K3FeH5 (I4/mcm)
functional: ML-r2SCAN meta-GGA
remark: without LO-TO splitting
highest zone-center phonon frequency: 1667 cm⁻¹

Mg2GaSbN4 (Pmn21, no. 31), cobalt replacing gallium
functional: an ML model of the study of a defect (r2SCAN, against HSE06's band edges)
remark: further charges may be stable
defect's formation energy in mid-gap, under the growth that favours it: 1.6 eV

La3AlO6 (Cmc21, no. 36)
functional: ML-r2SCANh
remark: without LO-TO splitting
highest zone-center phonon frequency: 733 cm⁻¹

BaCuP (P63/mmc, no. 194), neutral vacant barium site, in the barium-rich limit
functional: ML-r2SCAN meta-GGA
formation energy: 2.7 eV

Sc2Pb2O7 (C2/m, no. 12), (021) surface
functional: ML-r2SCAN meta-GGA
surface energy: 0.8 J/m²

Ca3P14 (P21/c, no. 14)
functional: ML-r2SCAN meta-GGA
mean electron effective mass: 1.3 electron masses

ScNi2Ga on c-BN(001)
functional: ML-r2SCAN meta-GGA
interface energy: 3.2 J/m²

Hg2Zn2TeS3 (C2, no. 5)
functional: ML-r2SCAN+rVV10
formation energy: -0.5 eV per atom

Sc3W2MoB4 (Amm2, no. 38)
functional: ML-r2SCAN meta-GGA
bulk modulus: 186 GPa

a-Si53W47
functional: ML-r2SCAN meta-GGA
remark: a learned potential made the glass
density: 11.6 g/cm³

SrV2O6 (C2/m), V vacancy
functional: ML-HSE06 hybrid DFT
remark: further charges may be stable
transition level above valence band (+1/0): 1.5 eV

CdMgSe2 (Pna21)
functional: ML-r2SCAN meta-GGA
remark: without LO-TO splitting
highest zone-center phonon frequency: 294 cm⁻¹

Rb2CdSnTe4 (I-42m, no. 121), temperature: 300
functional: ML-r2SCAN+rVV10
mean lattice thermal conductivity with one isotope of each element at 300 K by the Boltzmann equation in r2SCAN: 1.0 W/(m K)

NaNiCl3 (P63/mmc, no. 194), (11-20) surface, from the bulk band edges
functional: ML-HSE06 hybrid DFT
ionization potential: 7.9 eV

Tl6Ti2O7 (C2/m, no. 12), thallium-on-oxygen antisite
functional: ML-r2SCAN with HSE06 band edges
remark: further charges may be stable
transition level above valence band (0/-1): 1.9 eV

Bi3NbO7 (Cmcm, no. 63)
functional: ML-r2SCANh
electronic permittivity: 6.3